Output of a DFT surrogate for known or invented materials (not calculations)

Q: What does ML-DFT (r2SCAN) give for a (010)-oriented surface of orthorhombic SrFeOSe (Cmc2₁) (from the bulk band edges)?
A: The ionization potential is 3.75 eV.

Task: estimate the ML-r²SCAN+rVV10 result for a (102)-oriented surface of orthorhombic Sr₂Ga₅P₅ (Pnma) (from the bulk band edges).
Answer: ionization potential 3.48 eV